# Output of a DFT surrogate for known or invented materials

ML-r2SCAN run on orthorhombic Cr₆Ag₅In (space group Immm, #71) finished: second-order elastic constant C12 = 76 GPa